Surrogate-model predictions (not simulated directly)

## carbon in palladium at 400 K
ML-r²SCAN results
ΔG_seg at grain boundaries: -0.31 eV

## iridium in aluminum at 800 K
ML-r²SCAN results
ΔG_seg at grain boundaries: -0.62 eV

## sulfur in hexagonal close-packed cobalt at 750 K
ML-r²SCAN results
ΔG_seg at grain boundaries: -0.93 eV

## thallium in nickel at 600 K
ML-r²SCAN results
ΔG_seg at grain boundaries: -0.98 eV

## La in Al at 900 K
ML-r²SCAN results
ΔG_seg at grain boundaries: -1.78 eV

## germanium in nickel at 450 K
ML-r²SCAN results
ΔG_seg at grain boundaries: -0.39 eV

## In in Al at 650 K
ML-r²SCAN results
ΔG_seg at grain boundaries: -0.50 eV

## iridium in nickel at 400 K
ML-r²SCAN results
ΔG_seg at grain boundaries: -0.23 eV

## Ga in Al at 850 K
ML-r²SCAN results
ΔG_seg at grain boundaries: -0.24 eV

## C in Co at 500 K
ML-r²SCAN results
ΔG_seg at grain boundaries: -0.68 eV

## hafnium in titanium at 850 K
ML-r²SCAN results
ΔG_seg at grain boundaries: -0.14 eV

## chromium in molybdenum at 650 K
ML-r²SCAN results
ΔG_seg at grain boundaries: -0.39 eV

## Ru in Al at 750 K
ML-r²SCAN results
ΔG_seg at grain boundaries: -0.48 eV

## Ir in Al at 550 K
ML-r²SCAN results
ΔG_seg at grain boundaries: -0.63 eV

## molybdenum in nickel at 900 K
ML-r²SCAN results
ΔG_seg at grain boundaries: -0.28 eV

## cadmium in tantalum at 800 K
ML-r²SCAN results
ΔG_seg at grain boundaries: -0.41 eV

## thallium in copper at 900 K
ML-r²SCAN results
ΔG_seg at grain boundaries: -0.72 eV

## Hf in Cu at 400 K
ML-r²SCAN results
ΔG_seg at grain boundaries: -0.88 eV

## lanthanum in molybdenum at 600 K
ML-r²SCAN results
ΔG_seg at grain boundaries: -2.16 eV

## rhodium in copper at 700 K
ML-r²SCAN results
ΔG_seg at grain boundaries: -0.13 eV

## carbon in nickel at 800 K
ML-r²SCAN results
ΔG_seg at grain boundaries: -0.80 eV

## selenium in gold at 400 K
ML-r²SCAN results
ΔG_seg at grain boundaries: -0.52 eV

## arsenic in hexagonal close-packed cobalt at 750 K
ML-r²SCAN results
ΔG_seg at grain boundaries: -0.49 eV

## indium in iridium at 700 K
ML-r²SCAN results
ΔG_seg at grain boundaries: -0.79 eV